The numbers that follow are not calculations or measurements: all are machine-learned estimates of what the specified method would give. Some random noise has been added.

Surrogate HSE predicts the pairing energy (positive = bound) for neutral pair from neutral constituents for interstitial O next to interstitial Zr in 2H-WS2 (P63/mmc) to be 1.6 eV.
With surrogate r²SCAN, the bulk-to-interface transfer energy (dopant energy at the best interface site minus that in the semiconductor) for an extra Pd atom between lattice sites at the Ge (111) face beneath a layer of TiSi (remark: an idealized interface) is about -1.7 eV.
The surrogate HSE number for the E_b (neutral defects, > 0 is attractive) of the Ti–Ag complex (Ti_{i}–Ag_{i}) in 3C-gallium phosphide is 0.4 eV.
In the case of NbC (001) (rock salt structure) covered first with O impurities at 8.2e14 cm⁻² and then with Sn (100) (remark: not checked against measurements), the relaxed film-substrate work of separation from surrogate r²SCAN is about 0.4 J/m².
